ML estimates for materials that may not exist (not calculations)

Formula  Functional  Remark  Electron barrier from the first layer into the second [eV]
In0.8125Ga0.1875P/In0.0625Al0.9375As0.5625Sb0.4375 on Hg0.5Cd0.5S(110)  ML-HSE06+SOC  this method failed a lab check  0.70
gallium arsenide/Al₀.₉₃₇₅Ga₀.₀₆₂₅As₀.₈₁₂₅P₀.₁₈₇₅ heterostructure on a (110) Al₀.₂₅Ga₀.₇₅P substrate  ML-HSE06+SOC  this method failed a lab check  -0.38
GaSb/InAs0.5P0.5 on In0.25Al0.75Sb(001)  ML-HSE06+SOC  this method failed a lab check  -0.53
aluminum nitride/In₀.₁₂₅Al₀.₃₁₂₅Ga₀.₅₆₂₅N heterostructure on a (0001) GaN substrate  ML-HSE06+SOC  this method failed a lab check  -1.40
In₀.₁₈₇₅Ga₀.₈₁₂₅As₀.₂₅Sb₀.₇₅/InAs₀.₆₂₅P₀.₃₇₅ heterostructure on a (001) GaAs substrate  ML-HSE06+SOC  this method failed a lab check  -0.46
In₀.₃₇₅Al₀.₂₅Ga₀.₃₇₅As/In₀.₈₇₅Al₀.₁₂₅As heterostructure on a (001) GaAs substrate  ML-HSE06+SOC  this method failed a lab check  -0.35
In₀.₃₁₂₅Ga₀.₆₈₇₅As₀.₇₅Sb₀.₂₅/Al₀.₅₆₂₅Ga₀.₄₃₇₅As₀.₄₃₇₅Sb₀.₅₆₂₅ heterostructure on a (001) InP substrate  ML-HSE06+SOC  this method failed a lab check  0.89
In0.3125Al0.25Ga0.4375As/In0.875Al0.125As on GaSb(001)  ML-HSE06+SOC  this method failed a lab check  -0.21
In0.25Al0.75N/In0.125Al0.3125Ga0.5625N on AlN(0001)  ML-HSE06+SOC  this method failed a lab check  -0.04
In0.3125Ga0.6875As/Al0.375Ga0.625As0.75Sb0.25 on GaAs(001)  ML-HSE06+SOC  this method failed a lab check  0.64
In₀.₀₆₂₅Ga₀.₉₃₇₅As₀.₅₆₂₅Sb₀.₄₃₇₅/In₀.₄₃₇₅Al₀.₁₈₇₅Ga₀.₃₇₅As heterostructure on a (001) InP substrate  ML-HSE06+SOC  this method failed a lab check  -0.18
Si₀.₁₅₆₂₅Ge₀.₇₁₈₇₅Sn₀.₁₂₅/gallium arsenide heterostructure on a (001) GaAs substrate  ML-HSE06+SOC  this method failed a lab check  0.01
In0.5Al0.0625Ga0.4375As/Al0.9375Ga0.0625Sb on InP(001)  ML-HSE06+SOC  this method failed a lab check  0.79
aluminum antimonide/Zn₀.₃₇₅Cd₀.₆₂₅S₀.₉₃₇₅Se₀.₀₆₂₅ heterostructure on a (110) GaAs substrate  ML-HSE06+SOC  this method failed a lab check  -0.18
In0.5Al0.5As/AlP0.25Sb0.75 on InP(001)  ML-HSE06+SOC  this method failed a lab check  0.33
In₀.₅Al₀.₁₂₅Ga₀.₃₇₅As/In₀.₉₃₇₅Ga₀.₀₆₂₅As₀.₂₅P₀.₇₅ heterostructure on a (001) InP substrate  ML-HSE06+SOC  this method failed a lab check  0.06